ML estimates (not simulated directly).

Compound; Theory; Remark; Estimated Tauc gap [eV]
amorphous Ge35Si20Te45; ML-r2SCAN with HSE06's shift; "a learned potential made the glass; this method failed a lab check"; 0.62